Machine-learning estimates for materials that may not exist:

With ML-r2SCAN+rVV10, we obtain for the ML HfS<sub>2</sub>/Rh(111) interface a rigid work of separation of 1.6 J/m^2.
With ML-r2SCAN+rVV10, we obtain for a V<sub>S</sub><sup>0</sup> center in In<sub>2</sub>SiS<sub>3</sub> (space group P-1) (S-rich limit) a defect formation enthalpy ΔH<sub>f</sub> of 2.4 eV.
Calculations on Al<sub>3</sub>SbTe<sub>3</sub> (space group C222<sub>1</sub>) (temperature: 300 K) with ML-r2SCAN+rVV10 yield a monoisotopic lattice thermal conductivity of 7 W/(m K).
With ML-r2SCAN, we obtain for the Ti–V exchange defect in VTi (space group Pmma) (charge: 0) a ΔE for site exchange of a nearby atom pair of 0.3 eV.
Calculations on Rb<sub>2</sub>NiCuO<sub>4</sub> (space group Amm2) with ML-r2SCAN yield a shear modulus G of 15 GPa.
Calculations on Ca3CoRhO6 (space group C2/c) (at 300 K) with ML-r2SCAN+U yield a monoisotopic lattice thermal conductivity of 2.3 W/(m K).
Calculations on a V<sub>Ta</sub><sup>0</sup> center in TaSe<sub>2</sub> (space group P-3) (Ta-rich limit) with ML-r2SCAN+rVV10 yield a defect formation enthalpy ΔH<sub>f</sub> of 3.5 eV.
Calculations on NbNi<sub>2</sub>Os<sub>2</sub>RuPt<sub>4</sub> (space group I-4) with ML-PBEsol yield a shear modulus G of 136 GPa.
With ML-r2SCAN, we obtain for a SnTe<sub>4</sub>(110) slab (space group P4/mcc) a surface formation energy of 0.1 J/m^2.
Calculations on Mg solute in hcp Co at 600 K with ML-r2SCAN yield a Gibbs energy of GB segregation of -0.5 eV.
With ML-r2SCAN+rVV10 with HSE06 band edges, we obtain for Ni(001)/SnO<sub>2</sub>(101) an n-type barrier height of 0.0 eV.
With ML-r2SCAN+U+rVV10, we obtain for Ca<sub>2</sub>CrNbO<sub>6</sub> (space group P2<sub>1</sub>/c) a shear modulus G of 106 GPa.
Calculations on Zr<sub>3</sub>Ti<sub>13</sub> (space group Amm2) with ML-r2SCAN yield an unscreened plasma frequency of 2.5 eV.
With ML-r2SCAN with HSE06 band edges, we obtain for the NiB/BeTe(001) interface (remark: this method failed a lab check) an n-type barrier height of 1.7 eV.
Calculations on HSbTeO6 (space group Imma) with ML-r2SCAN yield a shear modulus G of 71 GPa.
Calculations on an Y<sub>3</sub>W<sub>5</sub>O<sub>12</sub>(100) slab (space group Ia-3d) with ML-RPBE yield a RPBE adsorption energy of N of -0.9 eV.
With ML-r2SCAN, we obtain for C<sub>12</sub>H<sub>11</sub>IN<sub>2</sub>S (space group Cc) an electron effective mass of 6 m0.
With ML-r2SCAN, we obtain for SrZn<sub>11</sub> (space group I4<sub>1</sub>/amd) a formation energy of -0.2 eV/atom.
With ML-r2SCAN, we obtain for Nd<sub>2</sub>Cu<sub>2</sub>Cd (space group Cmmm) a shear modulus G of 19 GPa.
With ML-r2SCAN, we obtain for Li<sub>2</sub>CeY<sub>7</sub>Co<sub>8</sub>H<sub>50</sub> (space group R-3m) a shear modulus G of 46 GPa.
Calculations on Ag<sub>3</sub>Bi<sub>3</sub>Ir<sub>5</sub>Se<sub>11</sub> (space group I-42m) with ML-r2SCAN+rVV10 yield an unscreened plasma frequency of 1.7 eV.
Calculations on (NO)(AsF<sub>6</sub>) (space group R3) with ML-r2SCAN+rVV10 yield a formation energy of -1.8 eV/atom.
Calculations on an isolated La solute atom in body-centered cubic Nb with ML-r2SCAN yield an enthalpy of solution from the pure element of 2.0 eV.
Calculations on CrRhAu<sub>2</sub> (space group Pmma) with ML-r2SCAN yield a formation energy of -0.1 eV/atom.
Calculations on CdS/In0.9375Al0.0625P on AlAs0.625P0.375(001) with ML-HSE06+SOC (remark: this method failed a lab check) yield a ΔE<sub>c</sub> (In<sub>0.9375</sub>Al<sub>0.0625</sub>P relative to CdS) of 0.5 eV.
Calculations on Li6LaAs3 (space group Cc) with ML-r2SCAN yield a total (electronic + ionic) dielectric constant of 22.
With ML-r2SCAN+rVV10, we obtain for amorphous Hf<sub>0.84</sub>Sr<sub>0.16</sub>O<sub>0.978</sub>N<sub>0.575</sub> (remark: a learned potential made the glass) a density ρ of 8.9 g/cc.
With ML-r2SCAN, we obtain for a MgNi<sub>2</sub>Sn<sub>2</sub>Ir<sub>2</sub>Pt<sub>2</sub>(10-17) slab (space group R3m) a WF of 4.6 eV.
With ML-HSE06, we obtain for amorphous Sb33Ge7Te36Se24 (remark: a learned potential made the glass) an estimated band gap (tail states excluded) of 1.5 eV.
Calculations on CaAg<sub>4</sub>Zn (space group Pmma) with ML-r2SCAN yield a bulk modulus B<sub>0</sub> of 71 GPa.
Calculations on Hf2Nb2Ag2GeO12 (space group Pnma) with ML-r2SCAN yield an ε<sub>elec</sub> from r2SCAN of 5.2.
With ML-r2SCAN+rVV10, we obtain for VBi3S4 (space group Fmm2) a shear modulus G of 12 GPa.